crystal	symmetry	functional	predicted band gap [eV]
Rb4Au6Se3S2	P-62c	ML-r2SCAN+rVV10	1.86